Output of a DFT surrogate for known or invented materials.

Q: What does an ML model of the study of adsorption in HSE06+D4 (starting from r²SCAN's structures) give for a (102)-oriented surface of orthorhombic Ag14ZnSn (No. 38)?
A: The adsorption energy of HCOO by HSE06+D4 is -1.35 eV.

Task: estimate the ML model of a dielectric-dependent hybrid+SOC result for the AgTa0.25Nb0.75O3/Ba0.5Ca0.5Sn0.25Ge0.75O3 interface on a (001) La0.5Y0.5Al0.5Sc0.5O3 substrate (remark: this method failed a lab check).
Answer: electron barrier from the first layer into the second -0.33 eV

Task: estimate the ML-DFT-r2SCAN result for monoclinic RbLi2Be2F7 (No. 14).
Answer: predicted band gap 7.71 eV

Task: estimate the ML-HSE06 on a learned potential's paths result for migration of the O vacancy in orthorhombic beryllium aluminate (No. 62) (ion charge: -2, path: the easiest).
Answer: migration barrier 1.43 eV